Au3La/amorphous HfO2 gate stack by ML-r²SCAN (remark: a learned potential made the glass; this method failed a lab check) → effective work function 3.61 eV
crystalline Au3Ti/amorphous HfO2 gate stack, with 7 O/nm² at the interface by ML-r²SCAN (remark: a learned potential made the glass; this method failed a lab check) → effective work function 5.12 eV
crystalline HfWN2/amorphous HfO2 gate stack, with 2 O/nm² at the interface by ML-r²SCAN (remark: a learned potential made the glass; this method failed a lab check) → effective work function 4.05 eV
crystalline TaVC2 on amorphous Al2O3 by ML-r²SCAN (remark: a learned potential made the glass; this method failed a lab check) → effective work function 4.12 eV